{"formula": "a-GaGeS (atomic ratio Ga:Ge:S = 25:26:49)", "xc": "ML-r²SCAN+D3", "remark": "a learned potential made the glass", "per-atom formation energy [eV atom⁻¹]": -0.39}
{"formula": "a-GaAsTeSe (atomic ratio Ga:As:Te:Se = 15:13:50:22)", "xc": "ML-r²SCAN+D3", "remark": "a learned potential made the glass", "per-atom formation energy [eV atom⁻¹]": -0.11}
{"formula": "amorphous Sb81Al17Sc2 oxynitride with 37% N", "xc": "ML-r²SCAN", "remark": "a learned potential made the glass", "per-atom formation energy [eV atom⁻¹]": -1.31}
{"formula": "a-GeSi2Se7", "xc": "ML-r²SCAN+D3", "remark": "a learned potential made the glass", "per-atom formation energy [eV atom⁻¹]": -0.29}
{"formula": "a-SiSeS (atomic ratio Si:Se:S = 51:38:11)", "xc": "ML-r²SCAN+D3", "remark": "a learned potential made the glass", "per-atom formation energy [eV atom⁻¹]": -0.31}
{"formula": "a-GaSiSbTe (atomic ratio Ga:Si:Sb:Te = 42:18:23:17)", "xc": "ML-r²SCAN+D3", "remark": "a learned potential made the glass", "per-atom formation energy [eV atom⁻¹]": -0.12}
{"formula": "a-Si14.3La12Y10.4Ti3.2O43.3N16.8", "xc": "ML-r²SCAN", "remark": "a learned potential made the glass", "per-atom formation energy [eV atom⁻¹]": -2.86}
{"formula": "amorphous Si78Sr15Ti7 oxide", "xc": "ML-r²SCAN", "remark": "a learned potential made the glass", "per-atom formation energy [eV atom⁻¹]": -3.00}
{"formula": "a-Si25.7La10.5O56.7N7", "xc": "ML-r²SCAN", "remark": "a learned potential made the glass", "per-atom formation energy [eV atom⁻¹]": -2.93}
{"formula": "amorphous Ge19As19Te62", "xc": "ML-r²SCAN+D3", "remark": "a learned potential made the glass", "per-atom formation energy [eV atom⁻¹]": 0.09}
{"formula": "amorphous Re38Si37Al25 oxynitride with 35% N", "xc": "ML-r²SCAN", "remark": "a learned potential made the glass", "per-atom formation energy [eV atom⁻¹]": -2.04}
{"formula": "a-La15.7Si14Mg12.7O44.4N13.2", "xc": "ML-r²SCAN", "remark": "a learned potential made the glass", "per-atom formation energy [eV atom⁻¹]": -2.76}
{"formula": "a-SiAsS (atomic ratio Si:As:S = 14:10:76)", "xc": "ML-r²SCAN+D3", "remark": "a learned potential made the glass", "per-atom formation energy [eV atom⁻¹]": -0.25}
{"formula": "amorphous As48Si14Ge6S32", "xc": "ML-r²SCAN+D3", "remark": "a learned potential made the glass", "per-atom formation energy [eV atom⁻¹]": -0.17}
{"formula": "amorphous Se79La21 oxynitride with 38% N", "xc": "ML-r²SCAN", "remark": "a learned potential made the glass", "per-atom formation energy [eV atom⁻¹]": -1.41}
{"formula": "a-Si29.4Y4.8O65.9", "xc": "ML-r²SCAN", "remark": "a learned potential made the glass", "per-atom formation energy [eV atom⁻¹]": -3.02}